Estimates, from a fitted model

# ML-estimated band gap [electronvolts]; ML-estimated bulk modulus B [GPa]; ML-estimated θ_D [K]; ML-estimated thermal conductivity [W/(m K)]; ML-estimated enthalpy of formation [eV atom⁻¹]
Tl0.95K0.05Cl (Pm-3m) 3.38 23 136 0.477 -1.11
AgSbS 1.00 44 162 0.77 -0.15
TmSr0.06CrO2.94 3.30 200 530 3.86 -3.24
Nd3Al13Hg2S26 2.94 45 289 0.89 -1.43
CdSiAg2Pt2S8 1.53 60 227 1.15 -0.47
Hf2.4Ti0.6N2O3 2.30 190 446 3.20 -2.86
cubic AlMo4Se4S4 (No. 216) 0.63 90 321 4.20 -0.88
Pr2GeB2O8 5.41 150 520 2.76 -3.09
YbBi2Se4 0.51 48 169 0.81 -0.85
cubic CaH1.4F0.6 (No. 225) 4.19 53 556 5.0 -1.71
Co3H17Se3Br3O16 3.39 27 291 1.26 -0.92
Yb2Mo3O12 3.71 67 337 3.12 -2.63
Ge2OTe 0.91 29 192 1.76 -0.63
AgAl0.14Ga0.86O2 2.61 160 376 4.04 -1.56
Pr0.74Nd0.26ScO3 5.46 170 513 2.44 -3.87
NaFeW1.42Se0.58O8 2.33 64 337 2.38 -1.84
MgCd3GeSe6 1.98 40 197 1.00 -0.73
P0.2PtSb0.8Sc 0.54 130 305 5.1 -1.24
rhombohedral Ba3Co2S6 (No. 167) 1.15 49 247 1.09 -1.56
Sm6Hg(GeTe7)2 0.75 45 189 0.57 -1.13
Cs2Cu2Sm2Se5 1.75 33 191 0.76 -1.51
AgHg(PS3)2 2.20 26 195 0.94 -0.29
NaS4Ti 1.73 30 277 1.53 -1.10
Te0.03Hf0.97S2 1.86 38 231 6.3 -1.76
Na5ClO6 4.59 42 408 2.41 -1.36
Al0.12Ga0.3724Cd0.0076In0.5P 2.05 77 358 7.8 -0.45
Ag13Cl3N10P4 (Fm-3m) 2.18 76 208 0.90 -0.07
PbTe0.75Cl0.25 0.51 39 159 1.10 -0.49
Ag0.2688Cu0.1512Bi2Se3 0.64 43 154 0.58 -0.31
CsSn1.7Ge0.3P3S12 2.61 16 197 1.22 -0.56
Li2Cd(GeSe3)2 2.31 31 209 1.35 -0.70
K2SiCdSe4 2.87 23 187 0.82 -1.04